Estimates, from a fitted model

For each compound: ML-estimated band gap energy [eV]; ML-estimated melting point [K]
Mn₀.₂₉₉In₀.₁₆Sc₂.₅₀₆O₄ | 4.28 2178
KSc(TeO₃)₂ | 4.06 1226
CsMg₄As₃ | 1.51 1570
Mg₆Mn₃Te₅S₄ | 2.32 1380
Ba0.95Sr0.05Ca2P2 | 2.11 1779
Ni₀.₁Co₂.₉O₄ | 1.46 1793
Ho₄Ti₂FeRhO₁₃ | 1.71 1951
SrAsO₃ | 4.07 1431